Estimates from a network trained on simulations for real and hypothetical materials.

We ran ML-r²SCAN+rVV10 on the (001) surface of KPb2I5 (I4/mcm) (from the bulk band edges) and found that its VBM depth below vacuum is 5.33 eV.

We ran ML-r²SCAN+U on RuCr7Nd8O24(11-1) surface (No. 2) (from the bulk band edges) (remark: 4f levels left out) and found that its VBM depth below vacuum is 4.32 eV.

We ran ML-HSE06 on NaH2PO3(100) surface (No. 33) (from the bulk band edges) and found that its VBM depth below vacuum is 7.85 eV.

When CrSrF6(11-26) surface (No. 166) (from the bulk band edges) is calculated with ML-r²SCAN+U, the VBM depth below vacuum is 8.33 eV.

We ran ML-r2SCAN on Ti2AcLiO6(100) surface (No. 26) (from the bulk band edges) and found that its VBM depth below vacuum is 6.20 eV.

We ran ML-r²SCAN+U on the (001) surface of Gd2NiWO6 (P21/c) (from the bulk band edges) and found that its VBM depth below vacuum is 3.32 eV.

We ran ML-r2SCAN on the (0001) surface of YAl2F9 (P-3m1) (from the bulk band edges) and found that its VBM depth below vacuum is 10.96 eV.

When InSc3S6(101) surface (No. 43) (from the bulk band edges) is calculated with ML-r²SCAN+rVV10, the VBM depth below vacuum is 6.26 eV.

We ran ML-HSE06 on the (012) surface of ZnGeO3 (Pnma) (from the bulk band edges) and found that its VBM depth below vacuum is 8.76 eV.

We ran ML-HSE06 on Be2CuBS4(001) surface (No. 111) (from the bulk band edges) and found that its VBM depth below vacuum is 5.37 eV.

When La2Ge3N6(110) surface (No. 225) (from the bulk band edges) is calculated with ML-r2SCAN, the VBM depth below vacuum is 3.98 eV.

We ran ML-r2SCAN on Sn3P4(211) surface (No. 227) (from the bulk band edges) and found that its VBM depth below vacuum is 5.37 eV.

We ran ML-HSE06 on ZrTlKTe3(001) surface (No. 11) (from the bulk band edges) and found that its VBM depth below vacuum is 4.23 eV.

We ran ML-r2SCAN on lanthanum metaphosphate(010) surface (No. 9) (from the bulk band edges) and found that its VBM depth below vacuum is 9.17 eV.

When the (100) surface of Ca(H2PO2)2 (C2/c) (from the bulk band edges) is calculated with ML-HSE06, the VBM depth below vacuum is 7.25 eV.

We ran ML-r2SCAN on the (001) surface of AuSCl (P21/c) (from the bulk band edges) and found that its VBM depth below vacuum is 6.96 eV.

When monoclinic lanthanum oxyorthosilicate(102) surface (from the bulk band edges) is calculated with ML-r2SCAN, the VBM depth below vacuum is 6.22 eV.

When ScInTeO6(10-12) surface (No. 163) (from the bulk band edges) is calculated with ML-r2SCAN, the VBM depth below vacuum is 7.92 eV.

When CoFe3GdCsO7(30-1) surface (No. 4) (from the bulk band edges) is calculated with ML-r²SCAN+U, the VBM depth below vacuum is 4.50 eV.

We ran ML-HSE06 on Mo2Hg2TeO9(100) surface (No. 14) (from the bulk band edges) and found that its VBM depth below vacuum is 7.46 eV.

We ran ML-r2SCAN on FeLu2B2O7(10-3) surface (No. 11) (from the bulk band edges) and found that its VBM depth below vacuum is 4.58 eV.

We ran ML-r2SCAN on Tl3Nb2TaCa6O18(-211) surface (No. 2) (from the bulk band edges) and found that its VBM depth below vacuum is 6.58 eV.

When pyrochlore Pt2Lu2O7(110) surface (from the bulk band edges) is calculated with ML-r2SCAN, the VBM depth below vacuum is 5.55 eV.

We ran ML-r²SCAN+U on the (1-10) surface of CaTl2CoO7 (P1) (from the bulk band edges) and found that its VBM depth below vacuum is 5.98 eV.